| crystal | space group | case | method | remark | result |
|---|---|---|---|---|---|
| amorphous Te₀.₅₃Ge₀.₃₇Zn₀.₁ | - | - | ML-r2SCAN+rVV10 | a learned potential made the glass | per-atom formation energy 0.0 eV/atom |
| 3C-SiC (100) contacted by ScAg | - | - | ML-r2SCAN with HSE06 band edges | this method failed a lab check | n-type barrier height 0.2 eV |
| triclinic CuGe₂O₅ | P1̄ | temp. 300 K | ML-r2SCAN | - | lattice thermal conductivity without isotope scattering 8 W/mK |
| orthorhombic TiZr₄Au₃ | Pmmm | - | ML-r2SCAN | - | predicted VBM–CBM gap 0.0 eV |